{"compound": "hexagonal Ta₃AlC₂ (0001) on top of cubic Y₃Al₅O₁₂ (100), fit 2", "method": "ML-r2SCAN+rVV10", "remark": "this method failed a lab check", "work of separation [J/m²]": 1.9}
{"compound": "Ta₄Co₅As₅", "space_group": "#82", "system": "phosphorus atom occupying an arsenic lattice site (P(As))", "method": "ML-HSE06 hybrid DFT", "remark": "further charges may be stable", "transition level above valence band (+1/0) [eV]": 0.7}
{"compound": "Rb₃Sb", "space_group": "#194", "method": "ML-r2SCAN+rVV10", "formation energy [eV/atom]": -0.5}
{"compound": "Ca₃Ti₂O₇", "space_group": "#139", "system": "barium atom occupying a calcium lattice site (Ba(Ca))", "method": "an ML model of the study of a defect (r2SCAN, against HSE06's band edges)", "remark": "further charges may be stable", "defect's formation energy in mid-gap, under the growth that favours it [eV]": 0.8}
{"compound": "SrMg(CO₃)₂", "space_group": "#167", "system": "strontium monovacancy (V(Sr)), in the growth that favours it most", "method": "ML-r2SCAN with HSE06 band edges", "remark": "further charges may be stable", "formation energy with Fermi level in mid gap [eV]": -0.3}
{"compound": "AlSb/Zn₀.₁₂₅Cd₀.₂₅Mg₀.₆₂₅Te heterojunction on InP(001)", "method": "ML-HSE06 + SOC", "remark": "this method failed a lab check", "electron barrier from the first layer into the second [eV]": 0.1}
{"compound": "Zn₂InTiTe₅", "space_group": "#156", "method": "ML-r2SCAN+rVV10", "estimated band gap [eV]": 0.0}
{"compound": "Co (10-10)/single-layer ZrNCl contact", "method": "ML-r2SCAN+rVV10 with HSE06 band edges", "remark": "this method failed a lab check", "electron barrier [eV]": 0.1}
{"compound": "Sc₂Zn₂In₂W₇", "space_group": "#123", "system": "(001)-oriented surface", "method": "ML-r2SCAN+rVV10", "work function [eV]": 3.9}
{"compound": "ordered NaTlI₀.₂Br₀.₂Cl₁.₆", "space_group": "#44", "method": "ML-r2SCAN+rVV10", "bulk modulus [GPa]": 23}
{"compound": "InP/In₀.₄₃₇₅Al₀.₄₃₇₅Ga₀.₁₂₅P heterojunction on GaSb(001)", "method": "ML-HSE06 + SOC", "remark": "this method failed a lab check", "electron barrier from the first layer into the second [eV]": 0.3}
{"compound": "Au", "space_group": "#225", "system": "dilute Zn impurity", "method": "ML-r2SCAN meta-GGA", "heat of solution from its element [eV]": -0.5}
{"compound": "Zr₅Mg₄", "space_group": "#193", "system": "single Mg ↔ Zr site swap, charge: 0", "method": "ML-r2SCAN meta-GGA", "energy to exchange two nearby atoms [eV]": 0.5}
{"compound": "Zr₂SiSn₂IrO₁₂", "space_group": "#136", "method": "ML-r2SCAN meta-GGA", "shear modulus [GPa]": 104}
{"compound": "HfO₂", "space_group": "#14", "system": "tantalum atom occupying a hafnium lattice site (Ta(Hf))", "method": "ML-r2SCAN with HSE06 band edges", "remark": "further charges may be stable", "transition level above valence band (0/-1) [eV]": 5.0}
{"compound": "Si₃Ge with an a-Tb₀.₇Zr₀.₃O₁.₆₅ overlayer", "method": "ML-r2SCAN with hybrid band edges", "remark": "a learned potential made the glass; this method failed a lab check; 4f levels left out", "electron barrier [eV]": 1.9}
{"compound": "a-Si₃₃.₂La₄.₁O₄₂.₆N₂₀", "method": "ML-r2SCAN with HSE06's shift", "remark": "a learned potential made the glass; this method failed a lab check", "estimated Tauc gap [eV]": 5.3}
{"compound": "Na₂Ta₅Mg₈", "space_group": "#13", "method": "ML-r2SCAN meta-GGA", "shear modulus [GPa]": 22}
{"compound": "Co₂Si deposited on Si (111), with interfacial In", "method": "ML-r2SCAN meta-GGA", "interface energy [J/m²]": 0.5}
{"compound": "AlAsSb (Sb fraction 0.0625)/InGaAs (In fraction 0.3125) heterojunction on AlAs(001)", "method": "ML-HSE06 + SOC", "remark": "this method failed a lab check", "electron barrier from the first layer into the second [eV]": -0.4}
{"compound": "Sc₃Ru₃AlAs₂", "space_group": "#189", "system": "(20-21)-oriented surface", "method": "ML-r2SCAN meta-GGA", "surface energy [J/m2]": 1.8}
{"compound": "a-SiO₂/(Pr,Zr)Ox/a-HfO₂ (Pr:Zr = 75:25 in the interlayer)", "method": "ML-r2SCAN meta-GGA", "remark": "a learned potential made the glass; this method failed a lab check; the HfO2 is largely crystalline", "threshold shift [V]": -0.49}
{"compound": "Cu16Si8TeSe16S7", "space_group": "Pm", "method": "ML-r2SCANh", "formation energy [eV/atom]": -0.4}
{"compound": "K₁₈Na₃I₅Br₂₂", "space_group": "#10", "method": "ML-r2SCAN+rVV10", "hole mass [m_e]": 7}
{"compound": "Cs₃Mg₂SnCl₉", "space_group": "#164", "method": "ML-r2SCAN+rVV10", "hole mass [m_e]": 1.6}
{"compound": "RhGe2", "space_group": "Cmce", "system": "(110) surface", "method": "ML-r2SCAN meta-GGA", "surface energy [J/m2]": 1.1}
{"compound": "bilayer Ca3Cu2O4Br2", "method": "ML-r2SCAN+rVV10", "remark": "this method failed a lab check", "work of separation [J/m²]": 0.30}
{"compound": "Tl6ZnCd2Te4Se8", "space_group": "P-1", "method": "ML-r2SCAN+rVV10", "hole mass [m_e]": 0.8}
{"compound": "TaCoNiAsO₆", "space_group": "#166", "method": "ML-HSE06 hybrid DFT", "estimated band gap [eV]": 3.2}
{"compound": "AlGaSb (Al fraction 0.9375)/InGaSb (In fraction 0.0625) heterojunction on InAs(001)", "method": "ML-HSE06 + SOC", "remark": "this method failed a lab check", "electron barrier from the first layer into the second [eV]": -0.4}
{"compound": "Cu₂MgSiYS₃", "space_group": "#8", "method": "ML-r2SCAN meta-GGA", "remark": "without LO-TO splitting", "highest zone-center phonon [cm-1]": 466}
{"compound": "CdZr on amorphous HfO2", "method": "ML-r2SCAN meta-GGA", "remark": "a learned potential made the glass", "unrelaxed work of separation [J/m²]": 1.8}